ML-r2SCAN+rVV10 predicts that a neutral vacant Te site in AuSnTe (P2_13) (in the tellurium-rich limit) has a defect formation energy of 1.5 eV.
ML-HSEsol predicts that Hg5Te4O (I4/m) has an estimated band gap of 0.0 eV.
ML-r2SCAN with HSE06's shift gives Ti0.44Ta0.4P0.16O2.28 glass (remark: a learned potential made the glass; this method failed a lab check) an estimated Tauc gap of 4.3 eV.
ML-r2SCAN+rVV10 predicts that Hf0.67Ge0.23Lu0.1O1.95 glass (remark: a learned potential made the glass) has a density of 8.3 g/cm³.
ML-DFT-r2SCAN gives the (111) surface of KPF6 (Fm-3m) (from the bulk band edges) an ionization energy of 9.3 eV.
ML-DFT-r2SCAN gives Sr5La3In3S18 (Pmm2) (evaluated at temperature T = 300 K) an isotopically pure lattice thermal conductivity of 1.2 W/(m K).
ML-r2SCAN+rVV10 gives amorphous Ge54Si19Te27 (remark: a learned potential made the glass) a Young's modulus of 55 GPa.
ML-DFT-r2SCAN predicts that the Bi2Zr5O13 (02-21) surface (R3) has a surface energy of 1.0 J/m2.
ML-r2SCAN+rVV10 with HSE06 band edges predicts that the niobium(110) (Im-3m)/ScPdSb(110) (F-43m) contact (remark: this method failed a lab check) has an electron barrier of 0.4 eV.
ML-r2SCAN+rVV10 gives Sr2BaAsCl3 (P1) a mean electron mass of 0.6 m_e.
ML-r2SCAN+rVV10 predicts that amorphous Si80Zr20 oxynitride with 58% N (remark: a learned potential made the glass) has a density of 3.4 g/cm³.
ML-r2SCAN+rVV10 gives the C14H9F5N2O2 (001) surface (P2_1) an ionization energy of 6.0 eV.
ML-DFT-r2SCAN gives the Y8Si11 (10-11) surface (P-6m2) a work function of 3.7 eV.
ML-r2SCAN with HSE06 band edges predicts that S-site N in GeS2 (I-42d) (under the most favorable growth conditions for the defect) (remark: further charges may be stable) has a formation energy with Fermi level in mid gap of 2.3 eV.
ML-DFT-r2SCAN gives In on CdZnTe2(110) an interface energy of 0.1 J/m².
ML-DFT (LDA) gives the Ge2Zn (001) surface (I4/mmm) a work function of 4.7 eV.
ML-DFT-HSE06 predicts that antisite As on the Be sublattice in chalcopyrite BeGeAs2 (remark: further charges may be stable) has a transition level above valence band (0/-1) of 1.3 eV.
ML-r2SCAN+rVV10 predicts that CuGaBr3Cl (P1) has a mean electron mass of 0.4 m_e.
ML-r2SCAN+rVV10 gives Te5Mo3AsP2Ru6 (P4/nmm) an estimated band gap of 0.0 eV.
an ML model of a dielectric-dependent hybrid + SOC gives the interface of potassium tantalate with Sr0.5Pb0.5HfO3 on SrTiO3(001) (remark: this method failed a lab check) an electron barrier from the first layer into the second of 1.2 eV.
ML-r2SCAN+rVV10 gives Zn0.72Zr0.28O1.28 glass (remark: a learned potential made the glass) a density of 5.5 g/cm³.
ML-r2SCAN+rVV10 predicts that two-layer ZrGeTe4 (remark: this method failed a lab check) has a work of separation of 0.35 J/m².
ML-HSE06 + SOC gives the interface of Si0.625Ge0.25Sn0.125 with In0.125Al0.25Ga0.625As on GaAs(001) (remark: this method failed a lab check) a hole barrier from the first layer into the second of 0.3 eV.
an ML model of a dielectric-dependent hybrid + SOC predicts that the interface of La0.5Y0.5InO3 with Sr0.5Pb0.5TiO3 on NaSbO3(001) (remark: this method failed a lab check) has an electron barrier from the first layer into the second of -1.6 eV.
ML-r2SCAN+rVV10 predicts that two-layer NbFeTe2 (remark: this method failed a lab check) has a work of separation of 0.36 J/m².
ML-r2SCAN+rVV10 gives a dilute Si solute in Sb (R-3m) a heat of solution from its element of 0.7 eV.
ML-DFT-r2SCAN predicts that amorphous Hf47Ni19Y18Ti16 oxide (remark: a learned potential made the glass) has a static dielectric constant of 20.
ML-DFT-r2SCAN gives crystalline HfAlC2/a-HfO2 (remark: a learned potential made the glass; this method failed a lab check) an effective work function of 3.6 eV.
ML-DFT-r2SCAN gives Sc4GaPt2Bi (P-6m2) an energy of formation of -1.0 eV/atom.
ML-DFT-r2SCAN gives Fe5RhMg6 (P2/m) a plasma frequency of 3.6 eV.
ML-DD-RSH-CAM gives interstitial Si in Mg3Si3CN7 (Pbca) (remark: further charges may be stable) a transition level above valence band (0/-1) of 3.9 eV.
ML-r2SCAN+U and HSE06 predicts that BaCaFe2As3O12 (C2221) has an electronic permittivity of 3.5.